These calculated values have been blurred a little, so none is exact.

The entry for the (Sr_Hf + Sr_Hf) complex in monoclinic hafnium dioxide records the approximate HSE06 hybrid DFT binding energy E_b (Fermi energy at the conduction band edge, energy released on pairing) as -0.7 eV.
Next is the (Sc_Al + Hf_Al) complex in aluminium nitride, where approximate r2SCAN meta-GGA puts the binding energy E_b (Hf_Al[+1] + Sc_Al[0] ⇌ (Hf_Al-Sc_Al)[+1], energy released on pairing) at about -0.4 eV.
With exchange and correlation described by approximate HSE06 hybrid DFT, the binding energy E_b (Fermi energy at mid-gap, energy released on pairing) for the (S_As + Cu_Ga) complex in gallium monoarsenide is 1.0 eV.
Based on approximate PBE0, the binding energy E_b (N_O[+2] + Hᵢ[+1] ⇌ (N_O-Hᵢ)[+3], energy released on pairing) for N on O's site next to interstitial H in cubic Y2O3 (Ia-3) is estimated at -0.20 eV.
Result for N on O's site next to interstitial H in bixbyite In2O3 (Ia-3), approximate r2SCAN meta-GGA level, binding energy E_b (N_O[+2] + Hᵢ[+1] ⇌ (N_O-Hᵢ)[+3], energy released on pairing): -0.4 eV.
The approximate PBE0 value of the binding energy E_b (Ti_Mg[+1] + V_O[0] ⇌ (Ti_Mg-V_O)[+1], energy released on pairing) for Ti on Mg's site next to a vacancy of O in MgO (Fm-3m) is 0.2 eV.
Within the approximate HSE06 hybrid DFT approximation, the binding energy E_b (Al_Ga[0] + V_Ga[0] ⇌ (Al_Ga-V_Ga)[0], energy released on pairing) for the (V_Ga + Al_Ga) complex in gallium mononitride takes the value 0.42 eV.
The entry for the (C_As + C_As) complex in zinc-blende boron monoarsenide records the approximate HSE06 hybrid DFT binding energy E_b (Fermi energy at the valence band edge, energy released on pairing) as -0.21 eV.
Turning to the (Y_Hf + C_O) complex in hafnium zirconate (Pc, #7, ordered alloy), the approximate r2SCAN meta-GGA binding energy E_b (C_O[−2] + Y_Hf[−1] ⇌ (C_O-Y_Hf)[−3], energy released on pairing) amounts to -0.64 eV.
Property: binding energy E_b (Fermi level at the host's own trapped electron's level, energy released on pairing); system: the (Mg_Ti + Ga_Ti) complex in rutile titanium(IV) oxide (P4₂/mnm, #136) (remark: sensitive to the host's soft mode); approximate HSE06 hybrid DFT value: about 0.39 eV.
When the (Se_Si + Al_Si) complex in elemental silicon is treated with approximate HSE06 hybrid DFT, the binding energy E_b (Fermi energy at mid-gap, energy released on pairing) is 1.37 eV.
Turning to vanadium (V, which isn't a vacancy) on Si's site next to a vacancy of Si in 4H-SiC (P63mc) (remark: vanadium_Si–v_Si can rearrange into a lower defect; v_Si can rearrange into a lower defect), the approximate HSE06 hybrid DFT binding energy E_b (vanadium_Si[0] + V_Si[−1] ⇌ (vanadium_Si-V_Si)[−1], energy released on pairing) amounts to 0.86 eV.
With exchange and correlation described by approximate HSE06 hybrid DFT, the binding energy E_b (Fermi energy at the valence band edge, energy released on pairing) for the (N_C + Ge_C) complex in cubic diamond (carbon) is about 0.80 eV.
